Learned estimates of DFT results for materials that may not exist:

Crystal; Space group; Case; Method; Remark; Result
Ag6Se2S; C2/c; (100) surface; ML-r²SCAN; -; E_vac − E_VBM 5.47 eV
CdAl3As3Se; #160; -; ML-r²SCAN; -; effective mass of electrons 0.237 m0
glassy Zn–Sb–S (24 at.% Zn, 60 at.% Sb and 16 at.% S); -; -; ML-r²SCAN with HSE06's shift; "a learned potential made the glass; this method failed a lab check"; estimated Tauc optical gap 0.42 eV
NbRh6Ir2; C2/m; (31-1) surface; ML-r²SCAN; -; γ_surf 2.46 J/m^2
PbMg23Zn8S32; #111; (201) slab; ML-r²SCAN+rVV10; -; γ_surf 0.78 J/m^2
TiGa15Si16O48; #157; (10-10) slab; ML-r²SCAN; -; γ_surf 1.23 J/m^2
amorphous Si57La35Ca8 oxide; -; -; ML-r²SCAN with HSE06's shift; "a learned potential made the glass; this method failed a lab check"; estimated Tauc optical gap 6.44 eV
MgGaBO4; #74; (101) slab; ML-RPBE; -; E_ad of H using RPBE 0.23 eV
glassy BSrOx (B:Sr = 54:46); -; -; ML-r²SCAN; a learned potential made the glass; static dielectric constant 8.9
La2Y2TeSe5; #2; -; ML-r²SCAN+rVV10; -; effective mass of electrons 0.61 m0
Ca2PtNb3; #123; -; ML-r²SCAN; -; bulk modulus K 67 GPa
Nb; -; dilute Mg impurity; ML-r²SCAN; -; heat of solution ΔH_sol from the pure element 0.73 eV